# Properties predicted by machine learning (not simulated directly)

ML-r2SCAN gives an AuSr3 gate on amorphous HfO2, interfacial oxygen 7 nm⁻² (remark: a learned potential made the glass; this method failed a lab check) an effective workfunction Φ_eff of 3.56 eV.
ML-r²SCAN with HSE06's shift predicts that amorphous Sb22Se57In21 (remark: a learned potential made the glass; this method failed a lab check) has a predicted optical gap E_opt from Tauc extrapolation of 1.37 eV.
ML-r²SCAN+rVV10 with HSE06 band edges gives Ni (100)/Bi2Te3 monolayer (remark: this method failed a lab check) an n-type Schottky barrier height of -0.61 eV.
ML-r²SCAN with hybrid band edges gives amorphous La0.8Si0.2O0.64N0.64 on InGaAs2 (remark: a learned potential made the glass; this method failed a lab check) an electron tunneling barrier of 1.86 eV.
ML-r2SCAN predicts that Ga5Ir3Nd2 (space group Ibam, orthorhombic) has a formation enthalpy of -0.80 eV/atom.
ML-r2SCAN predicts that the (Cu_Cr + Cr_Cu) defect complex in Cr2CuTe4 (space group Fd-3m, cubic) (charge: 0) has an energy cost of swapping two nearby atoms of 1.36 eV.
ML-r2SCAN predicts that Y2GaRh2S2 (space group Pmmm) has a predicted band gap of 0.00 eV.
ML-r2SCAN predicts that Al14O36Se5 (space group C2, monoclinic) has an electron effective mass of 0.65 mₑ.